Lab notebook, p. 12: Na2CuS2O8, ML-estimated band gap = 3.7 eV
Lab notebook, p. 12: Rb9Al3InSb7, ML-estimated band gap = 1.6 eV